Rough figures, taken from calculations and perturbed at random

Task: estimate the approximate HSE06 result for Se on Si's site next to Te on Si's site in diamond cubic Si [Fd-3m].
Answer: position of the +1/0 level above the VBM 0.85 eV

Q: What does approximate HSE06 give for the H_i defect in the first coordination shell of the H_i defect in hexagonal BN (remark: H_i–H_i(+2) is lower with its parts further apart)?
A: The transition level above valence band (+2/0) is 0.77 eV.

Task: estimate the approximate HSE06 result for a single Li atom replacing Ga as a nearest neighbour of the V_O defect in β-Ga2O3.
Answer: ε(0/-2) referenced to the valence band edge 3.6 eV

Q: What does approximate HSE06 give for As on Si's site next to interstitial H in α-quartz SiO2 [P3221] (remark: As_Si–H_i(+2) is lower with its parts further apart)?
A: The thermodynamic charge transition level (+2/0) from the valence band is 1.88 eV.

Task: estimate the approximate HSE06 result for the nearest-neighbour pair of a single F atom replacing S and a vacancy on the Mo sublattice in molybdenite (MoS2) [P63/mmc] (remark: F_S–v_Mo(-3) may not be converged; at or just beyond a band edge in HSE06).
Answer: ε(-2/-3) above the valence band maximum 1.16 eV

Q: What does approximate HSE06 give for the nearest-neighbour configuration of Hf on the Al sublattice and B at a site normally held by Al in wurtzite AlN [P63mc]?
A: The 0/-1 ionization level above the VBM is 5.47 eV.

Task: estimate the approximate HSE06 result for the Lu_Hf-F_i complex in monoclinic HfO2 (remark: Lu_Hf–F_i(+1) can rearrange into a lower defect; the host may rearrange around Lu_Hf–F_i(+1); a lower state of Lu_Hf–F_i(+1) may be missing; Lu_Hf–F_i(0) can rearrange into a lower defect; the host may rearrange around Lu_Hf–F_i(0); Lu_Hf–F_i can rearrange into a lower defect).
Answer: (+1/0) level measured from the valence band maximum 0.39 eV

Task: estimate the approximate HSE06 result for Fe replacing a Ga atom beside B replacing a Ga atom in wurtzite GaN.
Answer: thermodynamic +1/0 level above the valence band 0.23 eV